Estimated by a model fitted to DFT

Q: What does surrogate HSE06 give for Cu at an interstitial site in the first coordination shell of the Be_Zr substitutional defect in m-ZrO2 (remark: shallow levels aren't counted)?
A: The transition level below conduction band (+1/0) is 4.01 eV.